Estimates, from a fitted model

# ML-estimated band gap [eV]; ML-estimated enthalpy of formation [eV/atom]; ML-estimated bulk modulus [gigapascals]
CsI3O12Se2 is 3.78 -0.73 26.2
GaYSr2Te5 is 1.16 -1.42 34.0
Si0.13Ge0.87 is 0.83 -0.03 77
Cs2Pd3Se0.8S3.2 is 1.50 -0.82 22.4
RuSm2KO6 is 1.47 -2.63 111
NaYSiSe4 (P21/c) is 2.68 -1.36 32.0
RbBiTe2 is 0.58 -0.61 27.6
CuLaP2Se6 is 1.95 -0.75 36.2
Li3B5Sb2O12 is 4.35 -2.35 53
NiLi2Si3S8 is 2.39 -0.95 33.8
K2ZnSn2O4.8Se1.2 (P4/ncc, no. 130) is 2.62 -1.70 48.8
Re4As5.4In0.6S3 (F-43m, no. 216) is 0.68 -0.26 85
Ga0.97Co0.03N is 3.01 -0.71 199
BiFe2SmO6 is 1.84 -2.16 148
DyAl3S6 is 2.90 -1.60 57
MgBr2O6 is 5.49 -0.62 21.3
TiAg3LiS4 is 2.07 -0.78 41.0
Rb0.3Cs0.7PbI3 is 1.92 -1.05 11.6
Hg0.73Cd0.27Te is 0.15 -0.24 41.6
Na2MnTe2 is 2.30 -0.88 22.6
MnTiAs2O6 is 1.99 -2.07 78
Tl0.99K0.01DySe2 (R-3m, no. 166) is 1.50 -1.51 42.1
Hg0.7Ba0.3S (F-43m, no. 216) is 1.84 -0.90 43.0
Ca4P2Se6O21 (Fdd2, no. 43) is 5.05 -2.00 48.0